Estimated by a model fitted to DFT

* monoclinic zirconium dioxide (space group No. 14), Nb_Zr-Zn_Zr: ML-HSE06 (remark: shallow levels aren't counted) (3-/2-) thermodynamic transition level above the valence band edge 4.82 eV
* boron nitride (BN) (space group No. 216), F_N-V_N: ML-estimated HSE06 (remark: shallow levels aren't counted) (-/0) thermodynamic transition level above the valence band edge 4.69 eV
* cubic Y2O3 (space group Ia-3), Cl on O's site next to Cl on O's site: ML-HSE06 (remark: shallow levels aren't counted) (2+/4+) thermodynamic transition level above the valence band edge 0.13 eV
* monoclinic hafnia (space group No. 14), Lu_Hf-Mo_Hf: surrogate HSE06 (remark: shallow levels aren't counted) (0/+) thermodynamic transition level above the valence band edge 2.82 eV
* CuAu-I ordered In₀.₅Ga₀.₅As (space group No. 115), K_Ga-Feᵢ, an ordered alloy: ML-estimated HSE06 (remark: shallow levels aren't counted) (0/+) thermodynamic transition level above the valence band edge 0.04 eV
* bromellite (beryllia), Li_Be-Si_Be: ML-estimated HSE06 (remark: shallow levels aren't counted) (-/+) thermodynamic transition level above the valence band edge 6.9 eV
* alpha-aluminum oxide, Se_O-Sr_Al: surrogate HSE06 (remark: shallow levels aren't counted) (0/+) thermodynamic transition level above the valence band edge 2.18 eV
* ZB gallium(III) arsenide, Li_Ga-Re_Ga: ML-estimated HSE06 (remark: shallow levels aren't counted) (-/0) thermodynamic transition level above the valence band edge 0.76 eV
* bixbyite indium(III) oxide (space group No. 206), Zr_In-Inᵢ: ML-HSE06 (remark: shallow levels aren't counted) (0/2+) thermodynamic transition level above the valence band edge 2.58 eV
* wurtzite AlN (space group P63mc), As on N's site next to a vacancy of Al: ML-HSE06 (remark: shallow levels aren't counted) (+/2+) thermodynamic transition level above the valence band edge 1.46 eV
* wurtzite gallium(III) nitride (space group No. 186), W_Ga-V_N: ML-HSE06 (remark: shallow levels aren't counted) (+/2+) thermodynamic transition level above the valence band edge 1.89 eV
* hafnon (hafnium orthosilicate), Ga_Si-V_Hf: surrogate HSE06 (remark: shallow levels aren't counted) (3-/2-) thermodynamic transition level above the valence band edge 2.1 eV